Estimated by a model fitted to DFT

ML-predicted r2SCAN+rVV10 run on film of ZrAl₃(101) [I4/mmm] on Ca₄As₂O(101) [I4/mmm] (remark: this method failed a lab check: work of separation) finished: work of separation = 1.5 J/m²